Predictions of a model fitted to DFT (not first-principles results):

ML-r²SCAN run on Ti10Si10Ir3 (Pmm2, orthorhombic) finished: resistivity times mean free path = 25.7 ×10⁻¹⁶ Ω m²
ML-r²SCAN run on PtCu3Sr2Ge4 (Pm, monoclinic) finished: resistivity times mean free path = 14.1 ×10⁻¹⁶ Ω m²
ML-r²SCAN run on NbTi3B4 (Pm, monoclinic) finished: resistivity times mean free path = 11.9 ×10⁻¹⁶ Ω m²
ML-r²SCAN run on CaCu4Si2B2Pt14 (I4/mmm, tetragonal) finished: resistivity times mean free path = 18.9 ×10⁻¹⁶ Ω m²